Machine-learning estimates, not calculations

formula	theory	work of separation [J/m²]
film of Pt(100) [Fm-3m] on NiS(11-20) [R3m]	ML-predicted r2SCAN+rVV10	2.52
film of BaPd(010) [Cmcm] on Ru(10-10) [P63/mmc]	ML-predicted r2SCAN+rVV10	2.36